Surrogate-model predictions

tungsten carbide (10-10)/RbHoSe2(11-20) by estimated r2SCAN+rVV10 (remark: this method failed a lab check: work of separation) → work of separation 1.06 J/m²
silver(110)/trimolybdenum silicide (110) by estimated r2SCAN+rVV10 → work of separation 3.27 J/m²
P21/m ZrTe3(001) on Cmcm BaCu4S3(011) by estimated r2SCAN+rVV10 (remark: this method failed a lab check: work of separation) → work of separation 0.52 J/m²
thorium monotelluride (110)/CuMnAs(001) by estimated r2SCAN+rVV10 → work of separation 2.31 J/m²
Fm-3m Cu(110) on I-42m Cu2ZnGeSe4(001) by estimated r2SCAN+rVV10 (remark: this method failed a lab check: work of separation) → work of separation 1.48 J/m²
rhodium(110)/KErS2(0001) by estimated r2SCAN+rVV10 (remark: this method failed a lab check: work of separation) → work of separation 0.65 J/m²
hafnium carbide (100)/barium hexafluoronickelate(IV) (11-20) by estimated r2SCAN+rVV10 (remark: this method failed a lab check: work of separation) → work of separation 2.32 J/m²
P-3m1 TiTe2(0001) on Pm-3m BaMoO3(111) by estimated r2SCAN+rVV10 → work of separation 1.6 J/m²
gold(110)/dititanium oxide (01-11) by estimated r2SCAN+rVV10 → work of separation 3.1 J/m²
P6/mmm MgB2(10-11) on Cmcm NbB(111) by estimated r2SCAN+rVV10 → work of separation 3.32 J/m²
KSmS2(10-14)/tin dioxide (101) by estimated r2SCAN+rVV10 → work of separation 0.98 J/m²
TiRe(100)/tungsten diboride (0001) by estimated r2SCAN+rVV10 → work of separation 6.31 J/m²
hafnium tritelluride (001)/tantalum tetratelluride (100) by estimated r2SCAN+rVV10 → work of separation 0.26 J/m²
tantalum nitride (10-10) (P-6m2)/fcc cobalt(100) by estimated r2SCAN+rVV10 → work of separation 3.23 J/m²
LaPb3(111)/lutetium(10-11) by estimated r2SCAN+rVV10 → work of separation 2.24 J/m²
CaZn2P2(0001)/strontium molybdate (112) by estimated r2SCAN+rVV10 → work of separation 0.61 J/m²
arsenic triselenide (010)/lithium selenide (110) by estimated r2SCAN+rVV10 → work of separation 0.39 J/m²
P63/mmc Ti(10-11) on P63/mmc Ti2AlC(0001) by estimated r2SCAN+rVV10 → work of separation 4.2 J/m²
Fddd SrN6(001) on P4/nmm SrHBr(001) by estimated r2SCAN+rVV10 → work of separation 0.32 J/m²
lithium antimonide (110)/ErAuSn(110) by estimated r2SCAN+rVV10 → work of separation 1.79 J/m²
trigonal silica(10-11)/Ba2ZnBi2(010) by estimated r2SCAN+rVV10 → work of separation 1.41 J/m²
Sr2Ru3O10(100)/cobalt distannide (101) by estimated r2SCAN+rVV10 → work of separation 1.22 J/m²
LaRu2(110)/TbHg(100) by estimated r2SCAN+rVV10 → work of separation 3.57 J/m²
tin(101)/HgIn(11-20) by estimated r2SCAN+rVV10 → work of separation 0.98 J/m²